Machine-learned estimates follow: all values approximate what the named method would give, and none is a calculation or measurement. Some random noise has been added.

For the E_bind (energy cost of separating the pair) for neutral defects for a pair made of O-site Bi and Fe at an interstitial site (Bi_O–Fe_i) in bixbyite In2O3 (Ia-3), the ML-predicted DFT-HSE06 value is about 0.9 eV.
Q: What is the ML-predicted r2SCAN+rVV10 relaxed work of separation (impurity left on the energetically preferred surface) for the TiN(001)/NbB(010) stack with oxygen impurities at 7.2e14 cm⁻² between the layers (remark: this method has passed no lab check, and failed one on pairs that react)? A: 2.08 J/m2.
If you need the binding energy (positive if they attract) (between neutral defects) for interstitial Pt complexed with interstitial vanadium in boron nitride (BN) (F-43m), ML-predicted DFT-HSE06 gives about 3.4 eV.
Note on an overlayer of Cu(111) on B-terminated ZrB2(0001) with 3.3e14 chlorine atoms per square centimetre at the buried interface (remark: this method has passed no lab check, and failed one on pairs that react): relaxed separation work with ML-predicted r2SCAN+rVV10 is 2.34 J/m2.
In this work, the E_bind (positive if bound) for neutral pair from neutral constituents for the (Zn_Mo–Au_Mo) defect complex in 2H-molybdenum disulfide at the ML-predicted DFT-HSE06 level is 0.69 eV.
With ML-predicted DFT-HSE06, the binding energy (positive if they attract) (between neutral defects) for a defect pair of Y substituting for Ge and O substituting for Si in zinc-blende Si0.5Ge0.5 (F-43m, ordered alloy structure) is about 3.8 eV.
With ML-predicted DFT-r2SCAN, the film-substrate work of separation (including relaxation, with the impurity remaining on the surface where it is more stable) for Al(111) on ZrSi(210) with titanium at a coverage of 3/4 ML where the two meet (remark: not checked against measurements) is about 3.3 J/m2.
Evaluating the E_bind (neutral pair from neutral constituents, isolated defects minus complex) for a pair made of a Sb vacancy defect and In substituting for Ga in zinc-blende gallium antimonide with ML-predicted DFT-HSE06 gives about 1.02 eV.
For the Pt(111)/rutile-structured TiO2(110) stack with sulfur at a coverage of 1/4 ML between the layers (remark: not checked against measurements), the ML-predicted DFT-r2SCAN relaxed adhesion energy (work per area to split the interface, minimized over which surface keeps the impurity) is 0.0 J/m2.
If you need the segregation energy per dopant atom for one nickel atom in an interstitial position at the Si(001) face beneath a layer of a-Sc0.9Al0.1O1.5 (remark: an idealized interface; a learned potential made the glass), ML-predicted DFT-r2SCAN gives -0.2 eV.
For the segregation energy for the nitrogen interstitial in the interfacial region of Mo3Ge (A15)/Ge(001) (remark: an idealized interface), the ML-predicted DFT-r2SCAN value is about -2.7 eV.
The predicted E_b for neutral defects (positive means attraction) for a vacancy on the oxygen sublattice neighboring sodium at an interstitial site in ordered Hf₀.₅Zr₀.₅O₂ (Pc, an ordered alloy), using ML-predicted DFT-HSE06, is 1.7 eV.
The ML-predicted DFT-r2SCAN data give the segregation energy (final minus initial energy as the dopant leaves the semiconductor interior for the best interface site) for an extra chromium atom between lattice sites at the interface between VGe2 and Si(111) (remark: an idealized interface) as -2.6 eV.
In ML-predicted DFT-HSE06, the pair binding energy (> 0 is attractive) for neutral defects associated with a Cu interstitial defect adjacent to a Zr-on-Hf substitution in monoclinic hafnium oxide is about 0.8 eV.
The ML-predicted r2SCAN+rVV10 relaxed separation energy per unit area for Cr(110) on NbB(111) with sulfur at a dose of 4.9e14 cm^-2 between them (remark: this method has passed no lab check, and failed one on pairs that react) is 2.0 J/m2.
Turning to YPb2 on Si(001) with an interstitial platinum atom at the interface (remark: an idealized interface), the ML-predicted DFT-r2SCAN segregation energy (best interface site versus semiconductor bulk, negative values favour pile-up) amounts to about -2.6 eV.
Result for the P_Ge substitutional defect at the buried interface of PtSi-covered Ge(110) (remark: an idealized interface), ML-predicted DFT-r2SCAN level, segregation energy per dopant atom: -1.19 eV.
